Estimates for ideal, clean interfaces

With surrogate r2SCAN+rVV10, we obtain for a Fm-3m BaO(100)/R-3m Ca<sub>2</sub>PI(10-14) stack a work of separation of 0.59 J/m².

Calculations on P-3m1 HfTe2(0001) on Pm-3n Mo3Ge(110) with surrogate r2SCAN+rVV10 yield a work of separation of 1.89 J/m².

With surrogate r2SCAN+rVV10, we obtain for a Pnma SrCaSi(100)/R-3 ZnTiO<sub>3</sub>(0001) stack a work of separation of 2.2 J/m².

Calculations on a F-43m GaP(110)/Fm-3m KF(100) stack with surrogate r2SCAN+rVV10 yield a work of separation of 0.26 J/m².

With surrogate r2SCAN+rVV10, we obtain for P4/nmm TaMoN(001) on C2/m NbAs2(20-1) a work of separation of 1.58 J/m².

Calculations on a Fm-3m TiN(100)/Fm-3m La(110) stack with surrogate r2SCAN+rVV10 yield a work of separation of 1.74 J/m².

Calculations on a P6<sub>3</sub>/mmc Nb<sub>4</sub>AlC<sub>3</sub>(0001)/P6/mmm YbSi<sub>2</sub>(11-20) stack with surrogate r2SCAN+rVV10 yield a work of separation of 3.15 J/m².

With surrogate r2SCAN+rVV10, we obtain for an I4/m Nb<sub>4</sub>N<sub>5</sub>(100)/Fm-3m Cu(111) stack a work of separation of 2.11 J/m².

Calculations on a Tl(0001)/YF<sub>3</sub>(001) (β-YF3 type) stack with surrogate r2SCAN+rVV10 (remark: this method failed a lab check: a work of adhesion's change between two substrates) yield a work of separation of 0.42 J/m².

With surrogate r2SCAN+rVV10, we obtain for a Cmcm ZrSi<sub>2</sub>(001)/Pmmn CuTe(001) stack a work of separation of 0.61 J/m².

Calculations on a P6/mmm NbB<sub>2</sub>(0001)/Pa-3 PdSb<sub>2</sub>(111) stack with surrogate r2SCAN+rVV10 yield a work of separation of 3.26 J/m².

Calculations on a P2<sub>1</sub>/c MoO<sub>2</sub>(10-1)/I-42d AgInSe<sub>2</sub>(101) stack with surrogate r2SCAN+rVV10 (remark: this method failed a lab check: work of separation) yield a work of separation of 0.63 J/m².

With surrogate r2SCAN+rVV10, we obtain for a Fd-3m LaRh<sub>2</sub>(100)/Pm-3m TbHg(110) stack a work of separation of 2.9 J/m².

With surrogate r2SCAN+rVV10, we obtain for P42/mnm V8N(100) on Fm-3m Pd(100) a work of separation of 5.37 J/m².

Calculations on an Im-3m Ra(110)/Pnma PtSi(011) stack with surrogate r2SCAN+rVV10 yield a work of separation of 1.98 J/m².

Calculations on a Li(110)/ZrSi(210) (FeB type) stack with surrogate r2SCAN+rVV10 (remark: this method has passed no lab check, and failed one on pairs that react) yield a work of separation of 1.67 J/m².

With surrogate r2SCAN+rVV10, we obtain for Fm-3m ZrC(100) on P4/nmm BaZrN2(001) (remark: this method failed a lab check: work of separation) a work of separation of 0.79 J/m².

Calculations on Ca(111) on SrO(001) (rock salt structure) with surrogate r2SCAN+rVV10 (remark: this method failed a lab check: a work of adhesion's change between two substrates) yield a work of separation of 0.78 J/m².

Calculations on a P4/nmm SrTiN<sub>2</sub>(001)/F-43m SiGe(110) stack with surrogate r2SCAN+rVV10 yield a work of separation of 0.76 J/m².

With surrogate r2SCAN+rVV10, we obtain for Im-3m V(110) on I4/mmm Rb2HgO2(001) (remark: this method failed a lab check: work of separation) a work of separation of 0.27 J/m².

Calculations on a Fm-3m YSe(100)/Pm-3m YbIn(110) stack with surrogate r2SCAN+rVV10 yield a work of separation of 1.07 J/m².

Calculations on a Fm-3m CaO(100)/I4/mcm Ba<sub>3</sub>SiO<sub>5</sub>(001) stack with surrogate r2SCAN+rVV10 yield a work of separation of 0.63 J/m².

With surrogate r2SCAN+rVV10, we obtain for a Pa-3 PdSb<sub>2</sub>(100)/Im-3m Na(100) stack a work of separation of 1.15 J/m².

With surrogate r2SCAN+rVV10, we obtain for an Im-3m Nb(111)/Fm-3m HoN(100) stack (remark: this method failed a lab check: work of separation) a work of separation of 2.67 J/m².